Q: What does ML-r2SCAN+rVV10 give for YGe (010) deposited on cubic TaN (100)?
A: The contact potential difference is -0.4 eV.

Task: estimate the ML-r2SCAN+rVV10 result for Pnma IrSi(101) on Fd-3m Ti2C(110).
Answer: contact potential difference 1.5 eV

Q: What does ML-r2SCAN+rVV10 give for hexagonal C (0001) deposited on Fe (100)?
A: The contact potential difference is 0.5 eV.

Q: What does ML-r2SCAN+rVV10 give for P6/mmm NdGa2(10-11) on Fm-3m TiN(100)?
A: The contact potential difference is 1.2 eV.

Q: What does ML-r2SCAN+rVV10 give for Im-3m Li(111) on P63/mcm Y5Ge3(10-10)?
A: The contact potential difference is -0.5 eV.

Q: What does ML-r2SCAN+rVV10 give for Fe4N (100) deposited on ZrPtGe (100)?
A: The contact potential difference is 0.7 eV.

Q: What does ML-r2SCAN+rVV10 give for Ta (110) deposited on Au (111)?
A: The contact potential difference is -0.3 eV.

Task: estimate the ML-r2SCAN+rVV10 result for Pt (111) deposited on hexagonal NbN (10-11).
Answer: contact potential difference 2.1 eV

Task: estimate the ML-r2SCAN+rVV10 result for TiW (100) [bcc (100)] deposited on Cu (111).
Answer: contact potential difference -1.1 eV

Q: What does ML-r2SCAN+rVV10 give for Th (100) deposited on Pr (0001)?
A: The contact potential difference is 0.2 eV.

Task: estimate the ML-r2SCAN+rVV10 result for WC (10-10) deposited on Cr2AlC (10-10).
Answer: contact potential difference 1.1 eV

Task: estimate the ML-r2SCAN+rVV10 result for NiSb2 (110) deposited on HfRu (100).
Answer: contact potential difference 0.6 eV

Task: estimate the ML-r2SCAN+rVV10 result for TbHg (100) deposited on HfMo2 (110).
Answer: contact potential difference -0.5 eV

Q: What does ML-r2SCAN+rVV10 give for Pm-3m YPt3(100) on Fm-3m TaC(100)?
A: The contact potential difference is 1.7 eV.

Q: What does ML-r2SCAN+rVV10 give for YP (100) deposited on HoMg (110)?
A: The contact potential difference is 0.2 eV.

Q: What does ML-r2SCAN+rVV10 give for NdSb (100) deposited on Ni2In3 (01-11)?
A: The contact potential difference is -0.3 eV.

Task: estimate the ML-r2SCAN+rVV10 result for P4/mbm YB4(110) on P-6m2 MoP(10-11).
Answer: contact potential difference -0.1 eV

Q: What does ML-r2SCAN+rVV10 give for WC (10-10) deposited on AlTi4N3 (0001)?
A: The contact potential difference is 0.6 eV.

Task: estimate the ML-r2SCAN+rVV10 result for BaAg2 (011) deposited on Ti2S (001) [C2/m].
Answer: contact potential difference -1.3 eV

Task: estimate the ML-r2SCAN+rVV10 result for TiW (100) [bcc (100)] deposited on MoP (10-10).
Answer: contact potential difference -1.6 eV

Q: What does ML-r2SCAN+rVV10 give for RuO2 (110) deposited on CrB (010)?
A: The contact potential difference is 1.3 eV.

Q: What does ML-r2SCAN+rVV10 give for Y3Ge5 (001) deposited on PtSi (100)?
A: The contact potential difference is -0.8 eV.

Task: estimate the ML-r2SCAN+rVV10 result for Sn (110) deposited on TbTe (100).
Answer: contact potential difference 1.3 eV

Q: What does ML-r2SCAN+rVV10 give for Sb (0001) deposited on Sn (100), lattice match 3?
A: The contact potential difference is 0.2 eV.

Q: What does ML-r2SCAN+rVV10 give for MnGa (001) deposited on Ag3Sn (100)?
A: The contact potential difference is -0.5 eV.

Q: What does ML-r2SCAN+rVV10 give for NbP (001) deposited on rock-salt NbN (100), lattice match 2?
A: The contact potential difference is 1.1 eV.

Q: What does ML-r2SCAN+rVV10 give for Hf (10-10) deposited on Hf3Ge2 (100)?
A: The contact potential difference is 0.4 eV.

Task: estimate the ML-r2SCAN+rVV10 result for AuZn (100) deposited on LaPd3 (110), lattice match 3.
Answer: contact potential difference 0.4 eV

Task: estimate the ML-r2SCAN+rVV10 result for RuO2 (100) deposited on Ag3Sn (001).
Answer: contact potential difference 1.4 eV

Task: estimate the ML-r2SCAN+rVV10 result for Rh (110) deposited on LaMg2 (110).
Answer: contact potential difference 1.4 eV

Q: What does ML-r2SCAN+rVV10 give for Al (111) deposited on Ta3B2 (110)?
A: The contact potential difference is -0.8 eV.

Q: What does ML-r2SCAN+rVV10 give for Os (0001) deposited on monoclinic MoO2 (100)?
A: The contact potential difference is 1.3 eV.